Rough figures, taken from calculations and perturbed at random

1. polar orthorhombic HfO2, N_O-Ti_Hf pair: approximate HSE06 (remark: the host may rearrange around N_O–Ti_Hf(+5)) transition level above valence band (+5/+3) 1.17 eV
2. Hf0.5Zr0.5O2 in hafnia's polar orthorhombic form, with Hf and Zr in alternate (001) planes, Ga(i)^+1: approximate r2SCAN long-range migration barrier (along [1 0 0]) 1.83 eV
3. bulk 2H-WS2, vacancy left by a missing S atom paired with C on the S sublattice at nearest-neighbour distance: approximate HSE06 ε(0/-1) − E_V 1.09 eV
4. silicon, W on interstitial sites in the +1 charge state, unpaired electrons: 1: approximate r2SCAN (remark: If the spin changes on the way, to 3 unpaired electrons, the barrier in r2SCAN could be as low as 2.05 eV; If the spin changes on the way, to 3 unpaired electrons, the barrier in HSE06 could be as low as 1.92 eV) migration barrier (in all three dimensions) 2.17 eV